These calculated values have been blurred a little, so none is exact

[approximate hybrid DFT (HSE06)] diamond cubic Si (Fd-3m, cubic), (As_Si + As_Si) complex: binding energy of the complex for As_Si¹⁺ + As_Si¹⁺ → (As_Si–As_Si)²⁺ (positive means attraction) = -0.84 eV